If I recall correctly, EuCdSbO4 has an ML-estimated energy gap of 2.68 eV.